Surrogate-model predictions

Interstitial C next to a W-for-Hf substitution (C_i–W_Hf) in ordered Hf0.5Zr0.5O2 (Pc, no. 7) (modeled as an ordered alloy) was studied in ML-hybrid DFT (HSE06) (remark: shallow levels aren't counted), where its (+4/+2) thermodynamic transition level below the conduction band edge equals 2.86 eV. The Hf vacancy next to an In-for-Hf substitution (V_Hf–In_Hf) in monoclinic HfO2 was studied in surrogate hybrid DFT (HSE06) (remark: shallow levels aren't counted), where its (−3/−5) thermodynamic transition level below the conduction band edge equals 3.25 eV. Within estimated hybrid DFT (HSE06), N on O's site next to Y on Ga's site in InGaZnO4 (P2/m) (an ordered alloy) (remark: shallow levels aren't counted) is found to have a (+2/0) thermodynamic transition level below the conduction band edge of 1.88 eV. A Ga-for-S substitution next to a F-for-S substitution (Ga_S–F_S) in molybdenite (MoS2) (P63/mmc, no. 194) was studied in estimated hybrid DFT (HSE06) (remark: shallow levels aren't counted), where its donor ionization energy (+1/0) equals 1.19 eV. Within ML-predicted hybrid DFT (HSE06), a Si-for-O substitution next to a Ga-for-Zr substitution (Si_O–Ga_Zr) in m-ZrO2 (remark: shallow levels aren't counted) is found to have a (+1/−1) thermodynamic transition level below the conduction band edge of 1.84 eV. A Zr-for-Zn substitution next to a N-for-Se substitution (Zr_Zn–N_Se) in zincblende ZnSe was studied in surrogate hybrid DFT (HSE06) (remark: shallow levels aren't counted), where its donor ionization energy (+1/0) equals 0.16 eV. Interstitial Be next to a N-for-Si substitution (Be_i–N_Si) in zincblende SiC was studied in ML-predicted hybrid DFT (HSE06) (remark: shallow levels aren't counted), where its donor ionization energy (+1/0) equals 0.48 eV. Within estimated hybrid DFT (HSE06), interstitial Be next to a N-for-O substitution (Be_i–N_O) in A-La2O3 (remark: shallow levels aren't counted) is found to have a (+4/+1) thermodynamic transition level below the conduction band edge of 3.75 eV. The Zr vacancy next to a C-for-O substitution (V_Zr–C_O) in zircon (ZrSiO4) was studied in ML-hybrid DFT (HSE06) (remark: shallow levels aren't counted), where its (0/−2) thermodynamic transition level below the conduction band edge equals 3.15 eV. Substitutional Te next to substitutional Ag (Te_Si–Ag_Si) in c-Si was studied in ML-hybrid DFT (HSE06) (remark: shallow levels aren't counted), where its (+2/+1) thermodynamic transition level below the conduction band edge equals 1.11 eV. A La-for-Al substitution next to a B-for-Al substitution (La_Al–B_Al) in α-Al2O3 (R-3c, no. 167) was studied in ML-predicted hybrid DFT (HSE06) (remark: shallow levels aren't counted), where its (+3/+2) thermodynamic transition level below the conduction band edge equals 8.07 eV. Within ML-hybrid DFT (HSE06), a S-for-N substitution next to a Ga-for-B substitution (S_N–Ga_B) in c-BN (remark: shallow levels aren't counted) is found to have a donor ionization energy (+1/0) of 1.45 eV. A Ta-for-Ga substitution next to a N-for-P substitution (Ta_Ga–N_P) in zincblende GaP (F-43m, no. 216) was studied in ML-hybrid DFT (HSE06) (remark: shallow levels aren't counted), where its donor ionization energy (+1/0) equals 1.2 eV. Re on Al's site next to interstitial Cl in wurtzite AlN (P63mc) was studied in ML-hybrid DFT (HSE06) (remark: shallow levels aren't counted), where its (0/−1) thermodynamic transition level below the conduction band edge equals 1.67 eV. Ca on Ga's site next to interstitial Cr in wurtzite GaN (P63mc) was studied in ML-hybrid DFT (HSE06) (remark: shallow levels aren't counted), where its donor ionization energy (+1/0) equals 0.95 eV. Within surrogate hybrid DFT (HSE06), interstitial Mn next to a B-for-Y substitution (Mn_i–B_Y) in C-type Y2O3 (remark: shallow levels aren't counted) is found to have a (+2/+1) thermodynamic transition level below the conduction band edge of 3.03 eV. A Te-for-O substitution next to a Nb-for-Ti substitution (Te_O–Nb_Ti) in anatase TiO2 was studied in ML-estimated hybrid DFT (HSE06) (remark: shallow levels aren't counted), where its (+3/+1) thermodynamic transition level below the conduction band edge equals 1.73 eV. Within estimated hybrid DFT (HSE06), the O self-interstitial next to a Li-for-Ga substitution (O_i–Li_Ga) in monoclinic Ga2O3 (remark: shallow levels aren't counted) is found to have a (−2/−4) thermodynamic transition level below the conduction band edge of 0.08 eV. Within ML-hybrid DFT (HSE06), Nb on Ga's site next to interstitial C in zinc-blende GaAs (F-43m) (remark: shallow levels aren't counted) is found to have a donor ionization energy (+1/0) of 0.74 eV. Interstitial Cu next to interstitial F in α-quartz SiO2 (P3221) was studied in ML-predicted hybrid DFT (HSE06) (remark: shallow levels aren't counted), where its (0/−2) thermodynamic transition level below the conduction band edge equals 1.04 eV.